Surrogate-model predictions

According to surrogate r2SCAN+rVV10, Cmcm Ta3N5(001) on R-3 CaPtF6(01-12) has an ideal work of separation (W_sep) of 1.18 J m-2.

According to surrogate r2SCAN+rVV10, the Pm-3m Ti3InN (111)/Pm-3m SrZrO3 (100) interface (remark: this method failed a lab check: work of separation) has an ideal work of separation (W_sep) of 1.94 J m-2.